Rough figures, taken from calculations and perturbed at random

We ran approximate DFT-HSE06 on the (S_O–Li_i) defect complex in monoclinic gallium oxide and found that its association energy (isolated defects minus complex) for S_O (q = +2) + Li_i (q = +1) ⇌ (S_O–Li_i) (q = +3) is -0.1 eV.